Wherever a method is named below, the value is a machine-learned estimate of what it would give, not a calculation or measurement. Some random noise has been added.

Result for H substituting for O immediately neighbouring one Ni atom in an interstitial position in rutile GeO2, estimated HSE06 level, binding energy (energy released when two neutral defects form a neutral pair): 3.18 eV.
The estimated HSE06 prediction for the defect-pair binding energy of Te on the O sublattice adjacent to a single Br atom replacing O in rutile TiO2 (remark: all defects neutral) is about 0.3 eV.
For the H_Te substitutional defect and a single Hf atom replacing Zn on neighbouring sites in ZnTe, the pair binding strength (energy by which the neutral pair lies below its separate neutral constituents) at the estimated HSE06 level of theory is about 1.6 eV.
What does estimated HSE06 give for the binding energy (separated minus paired, all defects neutral) of a defect pair in monolayer MoSe2 with an extra Fe atom on the monolayer next to the Sb_Mo substitutional defect? 2.7 eV.
